Formula	Symmetry	Case	Method	Remark	Result
S₃₈H₈F₂₀Ni₂N₂O₈	#2	-	ML-r²SCAN + SOC	-	valence spin splitting coefficient α 0.0000 eV Å
NiAlAuS₄	#91	T = 300 K	ML-r²SCAN+U	-	lattice thermal diffusivity 2.73 mm²/s
melt-quenched amorphous Fe₇₄Sc₁₂Si₉Co₅	-	-	ML-r2SCAN	a learned potential made the glass	mean coordination 12.5
Ge₅SbSe₇	#8	-	ML-HSE06	-	estimated band gap with spin-orbit coupling 0.07 eV
NaThInI3Br7	P-31c	-	ML-r²SCAN+rVV10 shifted to the HSE06 gap	-	birefringence at long wavelengths 0.239
Sc12V8Zn5Pd6Pt9	R-3m	-	ML-r2SCAN	-	interband ε2 (0.5 eV) 66
C₁₁H₁₀CdN₂O₅	#14	-	ML-r²SCAN + SOC	-	r2SCAN gap with the coupling 3.40 eV
KLa₂InBi₁₂	#115	-	ML-r²SCAN+rVV10	-	reflectance (450 nm) 65.5 %
SmPb₆S₈	#148	-	ML-r2SCAN	-	elastic constant (C44) 14.0 GPa
YLaAg2Ge2	P-3m1	-	ML-r2SCAN	-	interband ε2 (1.25 eV) 32.2
HfPt₆Au	#5	-	ML-r2SCAN	-	vibrational free energy (1000 K) -485 meV/atom
CaZnSi₂O₆	#15	N substituting for O (NO)	ML-DD-RSH-CAM	further charges may be stable	transition level below conduction band (0/-1) 4.86 eV